Calculated results with some random noise added

According to approximate HSE06 hybrid DFT, a pair made of W replacing Hf and an O vacancy in m-HfO2 has an association energy (W_Hf⁻ + V_O⁻ → (W_Hf–V_O)²⁻, positive if bound) of 1.44 eV.